La4SnAs2 (space group I-42d) | ML-r2SCAN+rVV10 | E_form -1.34 eV/atom
titanium tin chloride TiSnCl6 (space group R3, no. 146), titanium vacancy (V_Ti) diffusion, ion charge: 1, path: the easiest | ML-HSE06 on a learned potential's paths | barrier height for migration 1.26 eV
BaSeO4 (barium selenate) (space group P31c, no. 159), (10-11) surface plane, from the bulk band edges | ML-r²SCAN | valence band maximum below the vacuum level 6.63 eV
MgCu2SiSe4 (space group Pmn2_1, no. 31), at 300 K | ML-r²SCAN | k_L (no isotope scattering) 3.6 W m⁻¹ K⁻¹
Zr4WAl4 (space group R3m) | ML-r²SCAN | estimated band gap 0.00 eV
Hf3Si2 on 6H-SiC(000-1) | ML-r²SCAN | energy per unit interface area 1.84 J m-2
La2O3–Sc2O3–SiO2 glass (34.7 mol% La2O3, 34.7 mol% Sc2O3, 30.5 mol% SiO2) | ML-r²SCAN (remark: a learned potential made the glass) | estimated band gap including tail states 4.19 eV
Sc5Ag4Cu intermetallic (space group P4/mmm, no. 123) | ML-r²SCAN | E_form -0.27 eV/atom